At the ML-HSE06 on a learned potential's paths level, chromium vacancy migration in CuCrZrS4 (P2/m, monoclinic) (ion charge: 1, path: the easiest) shows a migration barrier of 1.45 eV.